Surrogate-model predictions

At the estimated hybrid DFT (HSE06) level, a phosphorus dopant on a zirconium site paired with a hafnium dopant on a zirconium site (P_Zr–Hf_Zr) in monoclinic O2Zr (remark: shallow levels aren't counted) shows a transition level (−1/−3) above Ev of 4.89 eV.
According to surrogate hybrid DFT (HSE06), an antimony dopant on a zirconium site paired with a gallium dopant on a hafnium site (Sb_Zr–Ga_Hf) in monoclinic HfO4Zr (Pc) (an ordered alloy) (remark: shallow levels aren't counted) has a transition level (−2/−4) above Ev of 5.38 eV.
At the ML-predicted hybrid DFT (HSE06) level, a lithium dopant on an aluminum site paired with an iodine dopant on a nitrogen site (Li_Al–I_N) in AlN (remark: shallow levels aren't counted) shows a double donor level (+2/+1) above Ev of 0.74 eV.
According to ML-predicted hybrid DFT (HSE06), nitrogen on the boron site paired with a gallium dopant on a boron site (N_B–Ga_B) in h-BN (remark: shallow levels aren't counted) has a double acceptor level (−1/−2) above Ev of 4.94 eV.
According to estimated hybrid DFT (HSE06), an interstitial carbon atom paired with a phosphorus dopant on a hafnium site (C_i–P_Hf) in m-HfO2 (remark: shallow levels aren't counted) has a transition level (+1/−1) above Ev of 3.35 eV.